| Formula | Space group | Method | ⟨ωph⟩ [1/cm] |
|---|---|---|---|
| hexagonal CsMgBr3 | P63/mmc | ML-r2SCAN+rVV10 | 115 |
| monoclinic CuPbSc2O6 | P21/c | ML-r2SCAN+U | 331 |
| triclinic Sc4Al2In6Ga3As5Se15 | P-1 | ML-r2SCAN+rVV10 | 159 |
| Y2Pt2Mg | C2/c | ML-DFT (r2SCAN) | 132 |
| cubic Gd3Sc5O12 | Ia-3d | ML-DFT (r2SCAN) | 338 |
| Cs3Mn4O4(PO4)3 | P1 | ML-r2SCAN+U | 423 |
| AgZn2GaSe4 | I-42m | ML-r2SCAN+rVV10 | 147 |
| tetragonal RbMn3F13 | P-4m2 | ML-r2SCAN+U | 326 |
| rhombohedral NiSnF6 | R-3 | ML-r2SCAN+U | 294 |
| tetragonal ordered Cd0.75Mg0.25S | P-4 | ML-r2SCAN+rVV10 | 194 |
| tetragonal Ho2AlSi2 | P4/nmm | ML-DFT (r2SCAN) | 202 |
| orthorhombic Mn2(BF4)F3 | Pnma | ML-r2SCAN+rVV10 | 355 |
| tetragonal Ca3MgV4In4F24 | P-4m2 | ML-DFT (r2SCAN) | 247 |
| monoclinic C9H9Br2SbN2 | C2/m | ML-r2SCAN+rVV10 | 1060 |
| rhombohedral Y2NbCoO6 | R-3 | ML-r2SCAN+U | 320 |
| trigonal K2Sn3(CO3)3F2 | P312 | ML-r2SCAN+rVV10 | 448 |
| monoclinic ordered Cs0.25K0.25Li1.5S | C2/m | ML-DFT (r2SCAN) | 246 |
| monoclinic Lu5Ru2O12 | C2/m | ML-DFT (r2SCAN) | 343 |
| rhombohedral CdCr2SnO6 | R3 | ML-r2SCAN+U | 376 |
| orthorhombic SrCo2O4 | Pmmn | ML-r2SCAN+U | 409 |
| monoclinic Be3Te2Se | Cc | ML-r2SCAN+rVV10 | 293 |
| monoclinic Mn2RhGeO6 | P21/c | ML-DFT (r2SCAN) | 368 |
| triclinic InTeF6 | P-1 | ML-r2SCAN+U | 234 |
| orthorhombic MgBr2 | Immm | ML-r2SCAN+rVV10 | 147 |
| monoclinic AlSi3N | Cc | ML-DFT (r2SCAN) | 383 |
| ErScS3 | Pnma | ML-DFT (r2SCAN) | 205 |
| cubic Th3As4 | I-43d | ML-r2SCAN+rVV10 | 131 |
| PbCPH6Cl3 | Pm | ML-r2SCAN+rVV10 | 806 |
| hexagonal Hf3Nb2Ga3 | P63/mcm | ML-DFT (r2SCAN) | 159 |
| orthorhombic Mg6Sn2Si | Immm | ML-DFT (r2SCAN) | 185 |
| monoclinic LaY3Cu3Te8Au | Cm | ML-DFT (r2SCAN) | 106 |
| hexagonal CsInS2 | P63/mmc | ML-r2SCAN+rVV10 | 151 |